* orthorhombic Fe3Co5NiSi3 (iron cobalt nickel silicide) (space group Pmn2_1, No. 31), (210) face: ML-DFT-r2SCAN adsorption energy of H2O by r2SCAN -0.64 eV
* rhombohedral Ac2SeS(10-14) (space group R-3m, No. 166): ML-RPBE adsorption energy of H by RPBE -0.05 eV
* hexagonal Al5InSbAs5(10-10) (space group P6_3mc, No. 186): an ML model of the study of adsorption in HSE06+D4 (starting from r²SCAN's structures) adsorption energy of S by HSE06+D4 -0.60 eV
* rhombohedral Hf2TeZn3(02-21) (space group R-3m, No. 166): an ML model of the study of adsorption in HSE06+D4 (starting from r²SCAN's structures) adsorption energy of OH by HSE06+D4 -2.05 eV